Q: What does ML-DFT-r2SCAN give for orthorhombic MgTc4Si2 (space group Cmmm, #65)?
A: The plasmonic quality factor −ε1/ε2 at 633 nm is 0.02.

Q: What does ML-DFT-r2SCAN give for cubic YTe (space group Fm-3m, #225)?
A: The plasmonic quality factor −ε1/ε2 at 633 nm is 0.80.

Task: estimate the ML-DFT-r2SCAN result for Zr3Pd2Mg2 (space group C2/m).
Answer: plasmonic quality factor −ε1/ε2 at 633 nm 0.19

Q: What does ML-DFT-r2SCAN give for tetragonal Sc2IrGa8 (space group P4/mmm, #123)?
A: The plasmonic quality factor −ε1/ε2 at 633 nm is 0.11.

Task: estimate the ML-DFT-r2SCAN result for orthorhombic La7Ru2In3 (space group Cmmm, #65).
Answer: plasmonic quality factor −ε1/ε2 at 633 nm 0.08

Task: estimate the ML-DFT-r2SCAN result for tetragonal Mg3PdAg2 (space group P4/mmm, #123).
Answer: plasmonic quality factor −ε1/ε2 at 633 nm 1.71

Task: estimate the ML-DFT-r2SCAN result for rhombohedral Hf2Ni3Ge (space group R-3m, #166).
Answer: plasmonic quality factor −ε1/ε2 at 633 nm 0.15

Task: estimate the ML-DFT-r2SCAN result for tetragonal NbSbPt2 (space group P4/mmm, #123).
Answer: plasmonic quality factor −ε1/ε2 at 633 nm 0.12